Machine-learning estimates:

formula & space group & case & method & remark & result \\
\hline
Li₂CN₂ & I4/mmm & Li-site Sc & ML-hybrid DFT (HSE06) & further charges may be stable & (0/+1) donor level above the valence band 3.35 eV \\
ordered MgSe₀.₅S₀.₅ & Pmmn & - & ML-DFT (r2SCAN) & - & electronic part of the relative permittivity at the r²SCAN level 5.39 \\
Mn & P6/mmm & - & ML-DFT (r2SCAN) & - & intrinsic resistivity at 300 K 50 μΩ·cm \\
CaF2 & Fm-3m & (110) surface & ML-DFT (r2SCAN) & - & surface energy γ 0.67 J m-2 \\